Neural-network predictions for possibly hypothetical materials

With ML-HSE, we obtain for CsLi6IrO6 [R-3m, No. 166] a ΔH_f of -1.62 eV/atom.